Estimated by a model fitted to DFT

Within surrogate HSE06, the Ca_Al-Zn_Al complex in alpha-Al2O3 (space group R-3c) (remark: shallow levels aren't counted) is found to have a ε(+1/0) − E_V of 0.67 eV.
Iron replacing a zirconium atom paired with a Na_i interstitial in monoclinic ZrO2 was studied in ML-HSE06 (remark: shallow levels aren't counted), where its location of ε(+1/0) above the valence band edge equals 0.99 eV.
The C_Si-Cu_i complex in 4H-SiC was studied in ML-estimated HSE06 (remark: shallow levels aren't counted), where its thermodynamic charge transition level (0/-1) from the valence band equals 2.71 eV.
A V_Zr vacancy beside a Li atom occupying a Zr site in HfZrO4 (space group Pc) (an ordered alloy) was studied in ML-estimated HSE06 (remark: shallow levels aren't counted), where its 0/-1 thermodynamic level (from VBM) equals 1.07 eV.
Within ML-estimated HSE06, the Na_Hf-Sc_Hf complex in polar orthorhombic HfO2 (remark: shallow levels aren't counted) is found to have a thermodynamic -1/-2 level above the valence band of 1.31 eV.
The complex formed by a substitutional Pd atom and vanadium at an interstitial site in silicon-I was studied in surrogate HSE06 hybrid DFT (remark: shallow levels aren't counted), where its acceptor ionization energy (0/-) equals 0.93 eV.